Estimates, from a fitted model

For each compound: ML-estimated bulk modulus B [GPa]; ML-estimated Vickers hardness H_V [GPa]; ML-estimated temperature of fusion [K]
intermetallic Ag$_{0.97}$Al$_{0.03}$ 110 1.5 1190
holmium praseodymium boride (Ho$_{0.7}$Pr$_{0.3}$B$_{5.87}$) 170 23 2806
Mg0.95Mn0.05Cr2O4 190 13 2563
chromium selenide bromide 19 2.1 1131
cadmium nickel telluride (CdNi$_2$Te$_4$) 63 2.2 989
ZnS$_{0.95}$O$_{0.05}$ 80 2.3 1796
intermetallic V$_{0.96}$Cr$_{0.04}$ 170 2.4 2081
SrNd2O4 110 6.0 2311
aluminum chromium oxide (Al$_{0.4}$Cr$_{1.6}$O$_3$) 220 22 2405
barium nitride (BaN) 32 2.4 1139
potassium zirconium sulfide (KZr$_2$S) 61 2.9 1672
cerium yttrium oxide (Ce$_{0.95}$Y$_{0.05}$O$_2$) 200 9 2818
zirconium silicide (Zr$_3$Si) 110 10 2060
strontium vanadium platinum oxide (SrV$_2$PtO$_8$) 65 6.2 1400
Na₃PrCl₆ 22 0.76 845
orthorhombic Ag$_3$CuFHO$_5$P (Pnma, #62) 65 2.8 930